Formula & Symmetry & Case & Method & Remark & Result \\
\hline
monoclinic Ba$_2$P$_2$Pt & C2/m, #12 & - & ML-r2SCAN+rVV10 & - & modulus of elasticity 84 GPa \\
Rb2TlAlO4 & I-4 & - & ML-r²SCAN & - & transverse speed of sound 2.06 km/s \\
orthorhombic MgO$_5$SrY$_2$ & Immm, #71 & - & ML-r²SCAN & - & conduction-band effective mass along c 0.77 m₀ \\
ErHf3Ta2Mo12 & Pm-3m & - & ML-r²SCAN & - & mean imaginary dielectric constant ε₂ due to interband transitions at wavelengths of 800 to 2500 nm 49.0 \\
orthorhombic Mn$_2$O$_4$PdSr & Ama2, #40 & - & ML-r2SCAN+U & - & energy of the lowest non-ferromagnetic order relative to the ferromagnetic state -74 meV per magnetic atom \\
tetragonal KORb(100) slab & P4/nmm, #129 & - & ML-r²SCAN & - & offset of occupied surface levels above the VB edge 0.129 eV \\
tetragonal BaCl$_5$CsLi$_2$ & P4/mmm, #123 & - & ML-r2SCAN with spin–orbit coupling & - & r2SCAN E$_g$ w/ SOC 5.55 eV \\
tetragonal Au$_4$PdSi$_3$Sr$_2$ & P-4m2, #115 & - & ML-r²SCAN & - & reflection dip wavelength λ$_{dip}$ 695 nm \\
GdScSe3 & Pnma & - & ML-r2SCAN and PBEsol & - & highest polar longitudinal optical phonon frequency 296 1/cm \\
Y2RhPdB2N2 & P-4m2 & - & ML-r²SCAN & - & single-crystal elastic constant C44 92.5 GPa \\
tetragonal O$_4$PtTi & I4$_1$md, #109 & - & ML-r²SCAN & - & hole polaron binding energy 114 meV \\
orthorhombic CaO$_4$S & Cmcm, #63 & substitutional N impurity at the O site (NO), Δμ at the growth limit of lowest defect ΔH$_f$ & ML-r2SCAN with HSE06 band edges & further charges may be stable & formation energy at the VBM for charge state -1 6.49 eV \\
triclinic HfO$_4$Ti & P-1, #2 & temp. 300 K & ML-r²SCAN & - & anharmonic linewidth/frequency (heat-capacity-weighted, %) 2.13 \\
orthorhombic CuMn$_2$Pd & Pmm2, #25 & - & ML-r²SCAN & - & spin polarization P of the electric current 23 % \\
monoclinic C$_{14}$H$_{16}$N$_2$ & P2$_1$/c, #14 & - & ML-r2SCAN+rVV10 & - & energy distance from the lowest conduction band to the next 0.00 eV \\
C2H6Se2 & Fdd2 & - & ML-r2SCAN shifted to the HSE06 gap & - & optical anisotropy Δn in the long-wavelength limit 0.246 \\
monoclinic Cr$_9$Ga$_3$O$_{19}$Sr & Cm, #8 & - & ML-r2SCAN+U & - & normalized volume derivative of the magnetic moment, (V/M)(dM/dV) 0.22 \\
monoclinic CsF$_5$Ge & C2/c, #15 & - & ML-r2SCAN with spin–orbit coupling & - & spin splitting of the valence band 0.00 meV \\
CaTh3Fe2Si8 & F-43m & - & ML-r2SCAN+rVV10 & - & density of states at the Fermi level 0.456 per eV per atom \\
orthorhombic AuGeHf$_2$ & Amm2, #38 & - & ML-r²SCAN & - & ε$_2$ at 5 eV excluding the intraband (Drude) term 10.7 \\
tetragonal Ba$_2$PdPt$_4$Sn$_3$ & P-4m2, #115 & - & ML-r²SCAN & - & ε$_2$ at 5 eV excluding the intraband (Drude) term 5.99 \\
monoclinic Cu$_2$Li$_2$O$_8$PV & P2$_1$, #4 & - & ML-r²SCAN & - & phonon cutoff frequency 1104 1/cm \\
trigonal O$_2$SSn$_3$ & P-3m1, #164 & - & ML-r2SCAN+rVV10 shifted to the HSE06 gap & - & refractive index at 589 nm (E ⊥ c) 3.62 \\
orthorhombic GePb$_3$S$_4$ & Pmn2$_1$, #31 & - & ML-r2SCAN+rVV10 shifted to the HSE06 gap & - & c-axis refractive index at 589 nm 3.71 \\